Surrogate-model predictions

| crystal | functional | work of separation per unit area [J/m2] |
|---|---|---|
| RuB2(001) (Pmmn) on YPt3(100) (Pm-3m) | ML-predicted r2SCAN+rVV10 | 4.64 |